Estimated by a model fitted to DFT

estimated r²SCAN+rVV10 gives Li(110) on Ga2O3(100) (β-gallia structure) (remark: this method failed a lab check: a work of adhesion's change between two substrates) a reversible work per unit area to separate the interface into two free surfaces of 1.5 J/m^2.

estimated r²SCAN+rVV10 predicts that PdHg(101) (P4/mmm) on top of silver(110) (Fm-3m) has a work per unit area to separate the interface into two free surfaces of 2 J/m^2.

estimated r²SCAN+rVV10 predicts that calcium sulfate (001) (Cmcm) on top of lead sulfide (111) (Fm-3m) has a work per unit area to separate the interface into two free surfaces of 0.22 J/m^2.

estimated r²SCAN+rVV10 predicts that LaGa2(10-11) (P6/mmm) on top of tin sesquisulfide (001) (Pnma) (remark: this method failed a lab check: work of separation) has a work per unit area to separate the interface into two free surfaces of 1.31 J/m^2.

estimated r²SCAN+rVV10 predicts that lead iodide (0001) (P63mc) on top of tellurium dioxide (110) (P41212) has a work per unit area to separate the interface into two free surfaces of 0.18 J/m^2.

estimated r²SCAN+rVV10 predicts that palladium silicide (10-10) (P-62m) on top of SrAgP(10-10) (P63/mmc) (remark: this method failed a lab check: work of separation) has a work per unit area to separate the interface into two free surfaces of 1.81 J/m^2.

estimated r²SCAN+rVV10 gives V3Sb(110) (Pm-3n) on top of platinum digermanide (110) (Pnnm) a work per unit area to separate the interface into two free surfaces of 4.49 J/m^2.

estimated r²SCAN+rVV10 gives Nb2B3(010) (Cmcm) on top of Co2AlSi2(11-20) (P-3m1) a work per unit area to separate the interface into two free surfaces of 3.98 J/m^2.